Machine-learning estimates for possibly hypothetical materials (not first-principles results)

With ML-r²SCAN+rVV10, we obtain for R-3 Mo3Te4(01-12) on F-43m LiZnN(110) (remark: this method failed a lab check) a work of interfacial separation of 0.8 J/m². Calculations on glassy Y<sub>0.54</sub>Si<sub>0.46</sub>O<sub>x</sub>N<sub>y</sub> (N/(N+O) = 0.3) with an ML model of a learned potential yield a dens. of 4.2 g cm⁻³. With ML-r²SCAN with HSE06's shift, we obtain for glassy As<sub>32</sub>Sb<sub>20</sub>Se<sub>48</sub> (remark: a learned potential made the glass; this method failed a lab check) a predicted optical band gap (Tauc) of 1.2 eV. Calculations on C<sub>13</sub>H<sub>11</sub>ClTa<sub>2</sub>O<sub>7</sub> [P-1] with ML-HSE yield a predicted bandgap of 3.8 eV.